Estimated by a model fitted to DFT

Crystal  Symmetry  Case  Theory  Binding energy of the complex for neutral defects (isolated defects minus complex) [eV]
α-quartz SiO2  P3221  Sn on Si's site next to Sr on Si's site  ML-predicted HSE06  0.81